Surrogate-model predictions

crystal	functional	remark	work of separation [J m⁻²]
Fm-3m Rh(100) on P63/mmc PtSb(10-10)	ML-estimated r2SCAN+rVV10	-	2.98
Fm-3m DyH2(111) on P-1 In4Sn3O12(01-1)	ML-estimated r2SCAN+rVV10	this method failed a lab check: work of separation	2.76
TaP(103) (I41md) deposited on C(100) (Fd-3m)	ML-estimated r2SCAN+rVV10	this method failed a lab check: work of separation	2.75
Hf(0001) (P63/mmc) deposited on Pd4S(001) (P-421c)	ML-estimated r2SCAN+rVV10	-	5
Ti5Si3(0001) (P63/mcm) deposited on NbGa3(101) (I4/mmm)	ML-estimated r2SCAN+rVV10	-	3.41
Pm-3m YPd3(111) on Fd-3m ZnCr2O4(111)	ML-estimated r2SCAN+rVV10	this method failed a lab check: work of separation	2.33
InI(111) (Cmcm) deposited on GaSe(0001) (P-6m2)	ML-estimated r2SCAN+rVV10	-	0.23
LuPd(110) (Pm-3m) deposited on YB6(110) (Pm-3m)	ML-estimated r2SCAN+rVV10	-	2.92
HfTe2(0001) (P-3m1) deposited on Rh(100) (Fm-3m)	ML-estimated r2SCAN+rVV10	-	1.68
PrMg(110) (Pm-3m) deposited on WN(10-10) (P-6m2)	ML-estimated r2SCAN+rVV10	-	2.76
Hf3Si2(110) (P4/mbm) deposited on Pd2Ge(10-10) (P-62m)	ML-estimated r2SCAN+rVV10	-	4.17
HfPdSn(110) (F-43m) deposited on LaP(100) (Fm-3m)	ML-estimated r2SCAN+rVV10	-	1.81
I-42d CuInSe2(103) on Pnnm OsAs2(010)	ML-estimated r2SCAN+rVV10	-	1.07
Pm-3m Ti3AlN(110) on P63/mcm Zr5Si3(10-10)	ML-estimated r2SCAN+rVV10	-	4.28
MgPd(110) (Pm-3m) deposited on CoSn(10-10) (P6/mmm)	ML-estimated r2SCAN+rVV10	-	2.36
MoSi2(110) (I4/mmm) deposited on LaAlO3(01-12) (R-3c)	ML-estimated r2SCAN+rVV10	this method failed a lab check: work of separation	1.47